# Output of a DFT surrogate for materials that may not exist (not first-principles results)

When tetragonal NaBa2Pa3O10 (P4/mmm, tetragonal) is calculated with ML-r2SCAN, the m_h is 1.52 m_e.
When monoclinic Ti4V3Co4 (C2/m, monoclinic) is calculated with ML-r2SCAN, the G is 71 GPa.
When Sb–Se glass (48 at.% Sb and 52 at.% Se) is calculated with ML-r2SCAN+rVV10 (remark: a learned potential made the glass), the Young modulus is 20.7 GPa.
We ran ML-r2SCAN on a (170)-oriented surface of orthorhombic Ba3Sc2O6 (Cmcm, orthorhombic) and found that its ionization energy is 3.88 eV.
We ran ML-r2SCAN+rVV10 on a (102)-oriented surface of tetragonal Zn4Sb3Te (I-42m, tetragonal) and found that its work function Φ is 4.98 eV.
We ran ML-r2SCAN+rVV10 on P2/c ScTaO4(010) on P63mc BeO(10-10) (remark: this method failed a lab check) and found that its work of separation is 1.29 J m-2.
When the dilute limit of In doping in fcc nickel is calculated with ML-r2SCAN, the solution energy E_sol (elemental solute reference) is 0.38 eV.
We ran ML-r2SCAN on crystalline V3AlN4 on amorphous HfSiO4 (remark: a learned potential made the glass; this method failed a lab check) and found that its effective workfunction Φ_eff is 4.11 eV.
When the Zr(0001)/1L-MoTe2 contact is calculated with ML-r2SCAN+rVV10 with HSE06 band edges (remark: this method failed a lab check), the Schottky barrier to the conduction band is 0.58 eV.
When a neutral silver vacancy defect (Vac_{Ag}) in monoclinic Ag2CdSnTe2Se2 (C2, monoclinic) (Ag-rich regime) is calculated with ML-r2SCAN+rVV10, the formation energy E_f is 0.37 eV.
When Sb–Te–Se glass (29 at.% Sb, 39 at.% Te and 32 at.% Se) is calculated with ML-r2SCAN+rVV10 (remark: a learned potential made the glass), the energy of formation is -0.05 eV per atom.
We ran ML-HSE06+SOC on the In0.125Al0.0625Ga0.8125As/AlP1−xSbx (x = 0.3125) interface grown on Ge(110) (remark: this method failed a lab check) and found that its conduction band step from In0.125Al0.0625Ga0.8125As to AlP0.6875Sb0.3125 is -0.05 eV.